# Output of a DFT surrogate for materials that may not exist (not simulated directly)

Ru(0001) contact to monolayer ZrS₃; ML-r2SCAN+rVV10; unrelaxed work of separation 3.0 J/m²
Cd(101̄0) contact to monolayer ZrNCl; ML-r2SCAN+rVV10; unrelaxed work of separation 0.3 J/m²
CuZn(110) contact to monolayer GaTe; ML-r2SCAN+rVV10; unrelaxed work of separation 0.4 J/m²
Al(111) contact to monolayer BiOBr; ML-r2SCAN+rVV10; unrelaxed work of separation 0.3 J/m²
monolayer TiS3 on NiSi2(111); ML-r2SCAN+rVV10; unrelaxed work of separation 0.6 J/m²
Re(101̄0) contact to monolayer PbI₂; ML-r2SCAN+rVV10; unrelaxed work of separation 0.7 J/m²
monolayer WSi2N4 on Os(0001); ML-r2SCAN+rVV10; unrelaxed work of separation 0.5 J/m²
TaN(110) contact to monolayer HfSe₂; ML-r2SCAN+rVV10; unrelaxed work of separation 1.6 J/m²
monolayer BiOI on In(101); ML-r2SCAN+rVV10; unrelaxed work of separation 0.3 J/m²
Os(0001) contact to monolayer BiOCl; ML-r2SCAN+rVV10; unrelaxed work of separation 0.5 J/m²
TiSe₂ contact to monolayer MoSi₂N₄; ML-r2SCAN+rVV10; unrelaxed work of separation 0.3 J/m²
Sb(0001) contact to monolayer SnSe₂; ML-r2SCAN+rVV10; unrelaxed work of separation 0.3 J/m²
Ni(100) contact to monolayer antimonene; ML-r2SCAN+rVV10; unrelaxed work of separation 2.0 J/m²
VS₂ contact to monolayer BiOI; ML-r2SCAN+rVV10; unrelaxed work of separation 0.3 J/m²
Y(0001) contact to monolayer WSSe (S side down); ML-r2SCAN+rVV10; unrelaxed work of separation 2.2 J/m²
Ta₂Se contact to monolayer ZrS₂; ML-r2SCAN+rVV10; unrelaxed work of separation 0.4 J/m²
In(001) contact to monolayer TiS₃; ML-r2SCAN+rVV10; unrelaxed work of separation 0.5 J/m²
monolayer h-BN on HfSiS; ML-r2SCAN+rVV10; unrelaxed work of separation 0.3 J/m²
TaS₂ contact to monolayer h-BN; ML-r2SCAN+rVV10; unrelaxed work of separation 0.3 J/m²
RhTe₂ contact to monolayer α-In₂Se₃ (octahedral In down); ML-r2SCAN+rVV10; unrelaxed work of separation 0.3 J/m²
Ta(110) contact to monolayer PbI₂; ML-r2SCAN+rVV10; unrelaxed work of separation 2.3 J/m²
1T-TaSe₂ contact to monolayer GeS; ML-r2SCAN+rVV10; unrelaxed work of separation 0.3 J/m²
monolayer SnS2 on Mg(0001); ML-r2SCAN+rVV10; unrelaxed work of separation 7.9 J/m²
TiSe₂ contact to monolayer antimonene; ML-r2SCAN+rVV10; unrelaxed work of separation 0.3 J/m²